Ag2Ga3Au (space group P21/m, No. 11) by ML-DFT (r2SCAN) => Drude plasma energy ħΩ_p 6.2 eV
Sn(100) on ZnTiO3(0001) (ilmenite structure) by ML-r2SCAN+rVV10 with HSE06 band edges => electron barrier height 1.8 eV
TaPdIrSn (space group I-4m2, No. 119) by ML-DFT (r2SCAN) => Drude plasma energy ħΩ_p 2.2 eV
amorphous Sr70Al16Ge14 oxide by ML-r2SCAN+rVV10 (remark: a learned potential made the glass) => density 4.3 g/cc
Sn (space group I41/amd, No. 141), isolated Zr solute atom by ML-DFT (r2SCAN) => enthalpy of dissolution of the solute from its elemental form 0.2 eV
W-Ir-Ta metallic glass (29 at.% Ir and 21 at.% Ta, balance W) by ML-DFT (r2SCAN) (remark: a learned potential made the glass) => density 16.6 g/cc
PuNp2I6 (space group I4/mmm, No. 139) by ML-r2SCAN+rVV10 => bulk elastic modulus 23 GPa
KCaF3 (space group Pm-3m, No. 221), Ca self-interstitial by ML-hybrid DFT (HSE06) (remark: further charges may be stable) => charge-state transition level (+1/0) referenced to the VBM 8.0 eV
Gd3BiO3(100)/BaSnO3(100) interface by ML-r2SCAN+rVV10 with HSE06 band edges (remark: 4f levels left out) => valence band offset Ev(Gd3BiO3) − Ev(BaSnO3) 4.0 eV
Ca6PbO8 (space group Fm-3m, No. 225), O self-interstitial by ML-hybrid DFT (HSE06) (remark: further charges may be stable) => charge-state transition level (+1/0) referenced to the VBM 1.1 eV
1L PbI2 on a Pd(100) electrode by ML-r2SCAN+rVV10 with HSE06 band edges (remark: this method failed a lab check) => electron barrier height 1.0 eV
CuCd2AlTe4 (space group Pmn21, No. 31), (010)-oriented surface, from the bulk band edges by ML-hybrid DFT (HSE06) => ionization potential (IP) 5.4 eV